Estimates for ideal, clean interfaces

NaCl(100) deposited on NaHoS2(10-14) by estimated r2SCAN+rVV10 -> work of separation 0.7 J/m²
Zn(0001) deposited on AlP(111)A by estimated r2SCAN+rVV10 (remark: this method failed a lab check: work of separation) -> work of separation 1.2 J/m²
Nb6C5(110) deposited on Sr(0001) by estimated r2SCAN+rVV10 -> work of separation 2.2 J/m²
Fm-3m Cu(111) on R-3m RbLuS2(0001) by estimated r2SCAN+rVV10 (remark: this method failed a lab check: work of separation) -> work of separation 0.4 J/m²
SnSe(100) [Pnma] deposited on LaCuOSe(101) by estimated r2SCAN+rVV10 -> work of separation 0.7 J/m²
Mo2B(211) deposited on Pb(100) by estimated r2SCAN+rVV10 -> work of separation 2 J/m²
Au(100) deposited on CsCuO(010) by estimated r2SCAN+rVV10 (remark: this method failed a lab check: work of separation) -> work of separation 0.6 J/m²
Mg(10-10) deposited on hexagonal GaN(11-20) by estimated r2SCAN+rVV10 (remark: this method failed a lab check: work of separation) -> work of separation 1.7 J/m²
I4/m Ti4O5(001) on Im-3m Nb(100) by estimated r2SCAN+rVV10 -> work of separation 3 J/m²
YB4(100) deposited on PdTe2(0001) by estimated r2SCAN+rVV10 -> work of separation 2 J/m²
Os(0001) on top of TiO2(101) (anatase structure) by estimated r2SCAN+rVV10 (remark: this method failed a lab check: a work of adhesion's change between two substrates) -> work of separation 1.2 J/m²
Ca2SnO4(010) deposited on RbGeI3(110) by estimated r2SCAN+rVV10 -> work of separation 0.5 J/m²